Estimates, from a fitted model

For each compound: ML-estimated band gap [eV]; ML-estimated bulk modulus B [GPa]; ML-estimated thermal conductivity [W m⁻¹ K⁻¹]
CuYb₀.₀₄Er₀.₉₆O₃ = 1.38, 157, 4.2
Ga₂HgTe₄ = 1.30, 32.2, 1.3
AgAl₅Te₈ (I-42m) = 1.95, 35.3, 1.7
CuF₆LiRb₂ = 3.10, 41.9, 1.6
Ga₂GePbS₆ = 2.50, 34.9, 1.0
Ce₀.₂Sm₀.₈PS₄ = 2.60, 42.8, 1.3
Cu₂O₆SbSc = 2.51, 140, 4.7
Zn₀.₉₅Hg₀.₀₅BeTe₂ = 2.52, 56, 6.3
Cu₂Pb₂S₅Zr (C2/m) = 1.12, 48.9, 0.76
C₆Cu₃Ho₄O₁₂S₆ = 3.11, 55, 1.9
Pt0.1Sn0.9O2 = 3.36, 216, 29
Rb₂Se₈Si₃Zn = 3.03, 21.0, 0.75
MnPSe₂.₄Te₀.₆ = 2.07, 32.1, 4.3
GeS₂Se₂Sr₂ = 2.65, 37.0, 1.1
AsMgOPr = 1.95, 81, 4.1
Cd₃Ga₆Rb₄Se₁₄ = 2.34, 25.4, 0.9
Na₂Se₅Sn₂ = 1.99, 21.5, 0.8
LuS₆Sc₃ = 1.99, 74, 2.3
AsKO₄Pb = 3.90, 37.3, 1.4
KLi0.8Na0.2O (P4/nmm) = 3.97, 40.5, 1.9
KAsS2 = 2.23, 15.2, 1.5
IIn₂Pr₃Se₇ = 1.72, 50, 0.59
GeMgSrTe₄ (Ama2) = 1.05, 27.1, 0.79
Na₂O₆Re₂Sn = 1.73, 99, 2.6